Estimated by a model fitted to DFT

| Formula | Space group | Case | Functional | Remark | Result |
|---|---|---|---|---|---|
| α-quartz GeO<sub>2</sub> | - | potassium-carbon pair (K<sub>Ge</sub>–C<sub>i</sub>) | estimated HSE06 | - | E<sub>bind</sub> for K<sub>Ge</sub>′ + C<sub>i</sub><sup>••</sup> ⇌ (K<sub>Ge</sub>–C<sub>i</sub>)<sup>•</sup> (positive if bound) 3.75 eV |
| cubic BAs | F-43m | aluminum-molybdenum pair (Al<sub>B</sub>–Mo<sub>B</sub>) | ML-predicted HSE06 | shallow levels aren't counted | E(+2/+1) - E<sub>VBM</sub> 0.51 eV |
| diamond cubic Si | Fd-3m | indium-zinc pair (In<sub>Si</sub>–Zn<sub>Si</sub>) | ML-HSE06 | - | E<sub>bind</sub> for n-type limit, E<sub>F</sub> = E<sub>c</sub> (positive if bound) -0.25 eV |
| monoclinic ZrO2 | P21/c | B on Zr's site next to interstitial O | surrogate HSE06 | - | E<sub>bind</sub> for B<sub>Zr</sub><sup>×</sup> + O<sub>i</sub><sup>×</sup> ⇌ (B<sub>Zr</sub>–O<sub>i</sub>)<sup>×</sup> (positive if bound) 1.3 eV |
| zinc-blende ZnS | F-43m | nitrogen-carbon pair (N<sub>S</sub>–C<sub>i</sub>) | ML-estimated HSE06 | shallow levels aren't counted | E(0/-1) - E<sub>VBM</sub> 2.05 eV |
| h-BN | - | iodine-nickel pair (I<sub>N</sub>–Ni<sub>i</sub>) | ML-HSE06 | - | E<sub>bind</sub> for I<sub>N</sub><sup>••</sup> + Ni<sub>i</sub><sup>×</sup> ⇌ (I<sub>N</sub>–Ni<sub>i</sub>)<sup>••</sup> (positive if bound) 0.74 eV |
| rock-salt TiC | - | migration of the Re<sub>C</sub>–V<sub>C</sub> pair | estimated r²SCAN | - | migration barrier 4.52 eV |
| CuAu-I ordered InGaAs<sub>2</sub> | P-4m2 | aluminum-tellurium pair (Al<sub>In</sub>–Te<sub>As</sub>), ordered mixed crystal | surrogate HSE06 | - | E<sub>bind</sub> for p-type limit, E<sub>F</sub> = E<sub>v</sub> (positive if bound) -0.04 eV |
| beta-Si<sub>3</sub>N<sub>4</sub> | P6<sub>3</sub>/m | iodine-tellurium pair (I<sub>N</sub>–Te<sub>N</sub>) | surrogate HSE06 | shallow levels aren't counted | E<sub>CBM</sub> - E(+1/-1) 1.24 eV |
| diamond-cubic Ge | Fd-3m | tellurium-nickel pair (Te<sub>Ge</sub>–Ni<sub>i</sub>) | ML-estimated HSE06 | - | E<sub>bind</sub> for Te<sub>Ge</sub><sup>••</sup> + Ni<sub>i</sub><sup>×</sup> + e⁻ ⇌ (Te<sub>Ge</sub>–Ni<sub>i</sub>)<sup>•</sup> (positive if bound) -0.01 eV |
| low quartz (SiO<sub>2</sub>) | - | hafnium-selenium pair (Hf<sub>Si</sub>–Se<sub>O</sub>) | surrogate HSE06 | - | E<sub>bind</sub> for n-type limit, E<sub>F</sub> = E<sub>c</sub> (positive if bound) 1.17 eV |
| wurtzite AlN | P6<sub>3</sub>mc | lithium-tungsten pair (Li<sub>Al</sub>–W<sub>Al</sub>) | ML-HSE06 | shallow levels aren't counted | E(0/-1) - E<sub>VBM</sub> 3.46 eV |
| baddeleyite-type HfO<sub>2</sub> | - | arsenic-copper pair (As<sub>O</sub>–Cu<sub>i</sub>) | ML-predicted HSE06 | - | E<sub>bind</sub> for neutral pair from neutral constituents (positive if bound) 3.66 eV |
| wurtzite GaN | - | titanium interstitial migration, singly positive | ML-r²SCAN | - | migration barrier 1.8 eV |
| zircon-type ZrSiO<sub>4</sub> | - | tellurium interstitial migration, doubly positive | ML-estimated r²SCAN | - | migration barrier 0.94 eV |
| cubic CaF<sub>2</sub> | Fm-3m | indium-oxygen pair (In<sub>Ca</sub>–O<sub>F</sub>) | ML-predicted HSE06 | shallow levels aren't counted | E(+2/+1) - E<sub>VBM</sub> 1.54 eV |